Rough figures, taken from calculations and perturbed at random.

For the energy of segregation from the bulk of the antimony dopant replacing germanium at site 3 of atomic plane 4 (coordinated by 1 Ge and 3 Si) at the interface between Si0.5Ge0.5 and amorphous Ti0.50(Si,Ge)0.50, sample 2, approximate r2SCAN (VASP, relaxed) yields about -0.04 eV.
Result for Ti migration by the interstitial mechanism in InP (F-43m, zinc-blende, charge +4), approximate r2SCAN meta-GGA level, E_mig for 3D diffusion: about 1.76 eV.
Modelling Pb incorporated on Ge or Si sites at the boundary between the Si0.5Ge0.5 layer and the underlying Si(110) (1.19 × 10¹⁴ atoms per square centimeter) (remark: the alloy is an ordered stand-in) with approximate r2SCAN meta-GGA, one finds that the ΔE vs. main interface site (Si site, atomic layer 1 of Si) is 0.1 eV.
At the approximate r2SCAN+rVV10 with HSE06 band edges level, the valence band lineup (GeS measured from Sb2Te3) for a film of GeS (100) (Pnma) on Sb2Te3 (0001) (R-3m) is about -0.03 eV.
Using approximate r2SCAN meta-GGA, we find that the minimum energy found with respect to the nearest pair for charge +2 and defect–defect distance 3.9 Å for F on O's site next to F on O's site in rutile TiO2 (P42/mnm) (remark: sensitive to the host's soft mode) is 0.5 eV.
Note on Sb incorporated on Ge or Si sites at the boundary between the Si0.5Ge0.5 layer and the underlying Si(001) (1.69 × 10¹⁴ atoms per square centimeter) (remark: the alloy is an ordered stand-in): relative energy (Ge site in bulk-like Si0.5Ge0.5 vs. main interface site) with approximate HSE06 hybrid DFT is 0.03 eV.
Checked the approximate r2SCAN (Ansatz, on a learned potential's structure, mesh ang: 24) ΔE_seg per defect for a Σ11(113) grain boundary in Ir with Si for its roomy atom and got about 0.2 eV.
The table lists the approximate r2SCAN+rVV10 with HSE06 band edges electron Schottky barrier for HgCdTe2 (112) (P-4m2) [zincblende (110)] with a Cu3Au (110) (Pm-3m) overlayer (remark: this method failed a lab check: a barrier's change between two metals on one substrate) as -0.19 eV.
Approximate r2SCAN meta-GGA E(Si site, interior of Si) − E(main interface site) for Mg in place of Ge or Si at the interface of Ge on Si(001) (1.69×10¹⁴ per cm²): 0.94 eV.
Density functional theory with approximate r2SCAN+rVV10 puts the rigid work of separation for the Sc (0001)/MoSSe monolayer (Se side down) contact at about 2.1 J/m^2.
Approximate r2SCAN meta-GGA (+/0) CTL above the VBM for a defect pair of a vanadium substitutional on silicon and a phosphorus substitutional on carbon in 4H-SiC: about 1.62 eV.
Approximate HSE06 with spin–orbit coupling | GaAsSb (Sb content 18.75%)/GaAs on a (001) GaAs substrate | conduction band lineup (GaAs measured from GaAs0.8125Sb0.1875) | about -0.1 eV
At the approximate PBE0 level, the pair binding energy (energy released on pairing) for (Ge_In–N_O)^5+ formed from Ge_In^+ + N_O^4+ for a defect pair of a nitrogen substitutional on oxygen and a germanium substitutional on indium in bixbyite In2O3 (remark: the host may rearrange around Ge_In–N_O(+5); Ge_In–N_O(+5) may not be converged) is -0.65 eV.
Approximate r2SCAN meta-GGA | diffusion of interstitial palladium in cubic InP (F-43m, No. 216, zinc-blende, q=0) | E_mig for 3D diffusion | 0.39 eV
The migration energy along [0 0 1] obtained with approximate r2SCAN meta-GGA for vacancy-assisted diffusion of substitutional nitrogen on oxygen sites in tetragonal SnO2 (P42/mnm, No. 136, rutile, q=+1) is about 1.91 eV.
The pair binding energy (energy released on pairing) for (As_N–O_N)^2+ formed from As_N^+ + O_N^+ that approximate HSE06 hybrid DFT assigns to As on N's site next to O on N's site in wurtzite GaN (P63mc) is -0.4 eV.
Within approximate r2SCAN meta-GGA, the change in band lineup (In0.25Ga0.75N minus GaN) for interstitial Cl at the In0.25Ga0.75N/GaN(0001) interface (2.85 × 10¹⁴ atoms per square centimeter) comes to 0.97 eV.
The short answer is that the approximate r2SCAN meta-GGA pair binding energy (energy released on pairing) for (N_O–Zn_Ga)^4+ formed from N_O^4+ + Zn_Ga^0 for a defect pair of a zinc substitutional on gallium and a nitrogen substitutional on oxygen in β-Ga2O3 (remark: the host may rearrange around N_O–Zn_Ga(+4)) is 1.66 eV.
